Estimated by a model fitted to DFT

Calculations on S hopping between interstitial positions in monoclinic zirconium dioxide (neutral) with ML-r²SCAN yield a migration barrier of 1.8 eV.

With ML-predicted r²SCAN, we obtain for Cd migration by the vacancy mechanism in GeO2 (P42/mnm) (rutile, on Ge's site, paired with a vacancy of Ge, charge -6) a migration barrier of 2.43 eV.

Calculations on diffusion of the Zn_Si-V_Si complex in 4H-silicon carbide (-2 charge state) with ML-predicted r²SCAN yield a migration barrier of 3.68 eV.

With ML-estimated HSE06, we obtain for Pd hopping between interstitial positions in zinc blende boron arsenide (neutral) a migration barrier of 1.12 eV.

Calculations on Pd hopping between interstitial positions in monoclinic hafnia (+1 charge state) with ML-predicted r²SCAN yield a migration barrier of 2.75 eV.

Calculations on Fe hopping between interstitial positions in wurtzite beryllium oxide (+3 charge state) with estimated r²SCAN yield a migration barrier of 1.55 eV.

Calculations on diffusion of the N_F-V_F complex in orthorhombic yttrium fluoride (-3 charge state) with ML-estimated r²SCAN yield a migration barrier of 2.55 eV.

Calculations on diffusion of the Nb_Al-V_Al complex in corundum aluminum oxide (-2 charge state) with ML-estimated HSE06 yield a migration barrier of 2.71 eV.